GaAsSb (18.75% Sb)/In0.1875Al0.75Ga0.0625P heterojunction, (110) orientation, at the in-plane lattice constant of GaAs / ML-HSE06+SOC (remark: this method failed a lab check) / valence band step from In0.1875Al0.75Ga0.0625P to GaAs0.8125Sb0.1875 1.15 eV
titanium (P6/mmm, hexagonal), isolated Cu solute atom / ML-r2SCAN meta-GGA / heat of solution with respect to the pure elemental solute 0.43 eV